Estimates for ideal, clean interfaces

ML-predicted r2SCAN+rVV10 predicts that Zr$_{2}$InN(0001) (P6$_{3}$/mmc)/KYS$_{2}$(10-14) (R-3m) (remark: this method failed a lab check: work of separation) has an ideal work of separation (W$_{sep}$) of 1.2 J/m^2.